Rough figures, taken from calculations and perturbed at random.

Note on the (V_C + V_C) complex in 4H-SiC: ε(+3/+4) − E_v with approximate HSE06 is 0.15 eV.
For the (H_i + Nb_Hf) complex in monoclinic HfO2, the ε(-2/-1) − E_v expected from approximate HSE06 is 5.6 eV.
The ε(+2/+3) − E_v for a vacancy of C next to a vacancy of C in 3C-SiC (F-43m), according to approximate r2SCAN, is about 0.21 eV.
This section concerns Be on B's site next to Be on B's site in h-BN (P63/mmc), whose ε(-1/0) − E_v in approximate r2SCAN is 0.9 eV.
For the ε(-1/0) − E_v for the (Mn_i + B_Si) complex in Si (remark: at or just beyond a band edge in HSE06), the approximate r2SCAN value is about 0.67 eV.
Result for the (Sn_Si + C_O) complex in low quartz (SiO2) (remark: C_O–Sn_Si(+3) may not be converged; C_O–Sn_Si(+2) may not be converged; the host may rearrange around C_O–Sn_Si(+2)), approximate HSE06 level, ε(+2/+3) − E_v: 0.00 eV.
If approximate r2SCAN is used for C on Al's site next to La on Al's site in alpha-Al2O3 (R-3c), the resulting ε(-2/-1) − E_v is about 5.43 eV.
[approximate HSE06] The ε(+1/+2) − E_v for the (V_Ga + Zn_Ga) complex in beta-Ga2O3 (C2/m, #12) (remark: Zn_Ga–v_Ga(+2) can rearrange into a lower defect; the host may rearrange around Zn_Ga–v_Ga(+2); Zn_Ga–v_Ga(+1) can rearrange into a lower defect; the host may rearrange around Zn_Ga–v_Ga(+1); Zn_Ga–v_Ga can rearrange into a lower defect) is about 0.35 eV.
At the approximate r2SCAN level, the ε(-1/0) − E_v for Mg_Al in θ-Al2O3 is about 0.53 eV.
The approximate r2SCAN ε(-1/0) − E_v for the (Ca_Hf + C_O) complex in baddeleyite-type HfO2 is about 2.39 eV.
Using approximate PBE0, we find that the ε(-4/-2) − E_v for Ge on Al's site next to Ge on Al's site in alpha-Al2O3 (R-3c) (remark: some electrons of Ge_Al–Ge_Al(-4) may be the host's own) is 8.25 eV.
[approximate HSE06] The ε(0/+1) − E_v for a vacancy of Si next to interstitial F in zinc-blende SiGe (F-43m, an ordered alloy) (remark: v_Si–F_i(+1) can rearrange into a lower defect; v_Si–F_i(0) can rearrange into a lower defect) is about 0.64 eV.
